1. Li2NiAlCrO5 (01-12) [No. 160], from the bulk band edges: ML-r²SCAN+U ionization energy 4.8 eV
2. Ra7NiPd4O12 (001) [No. 11], from the bulk band edges: ML-r2SCAN meta-GGA ionization energy 2.3 eV
3. RbNa7W2Se8S2 [I4/mmm], (110) surface, from the bulk band edges: ML-r2SCAN meta-GGA ionization energy 4.8 eV
4. Ra2SrIn2O6 [I4/mmm], (101) surface, from the bulk band edges: ML-r2SCAN meta-GGA ionization energy 4.2 eV